Compound, Symmetry, Case, Theory, Remark, Result
rhombohedral WN2, R3m, "C(N), under the most favorable growth conditions for the defect", ML-r2SCAN+rVV10 with HSE06 band edges, further charges may be stable, ΔEf(q = +1) with the Fermi energy at the VBM 2.04 eV
La4SnSiSe2, I4mm, -, ML-r2SCAN+rVV10, -, elastic tensor component C11 126 GPa
orthorhombic B3AlO6, Cmc2_1, -, ML-r2SCAN and HSE06, -, magnitude of the hydrostatic piezoelectric coefficient dh 0.74 pC/N
monoclinic InAlCrF6, C2, -, ML-r2SCAN+U, -, energy of the next same-spin conduction band above the lowest conduction band 0.99 eV
cubic Mg16Si5P15Au4, P-43m, -, ML-r2SCAN, -, bulk modulus 72 GPa
Cs3Lu2Br9, R-3c, at 300 K, ML-r2SCAN+rVV10, -, median mean free path Λ of thermal energy carriers 6.8 nm
Y2TiAg5Sn4, Cmmm, -, ML-r2SCAN, -, DOS(EF) (with SOC) 0.324 per eV per atom
cubic LiInRh4O8, F-43m, -, ML-r2SCAN and HSE06, -, electronic dipole polarizability 23.9 Å³ per formula unit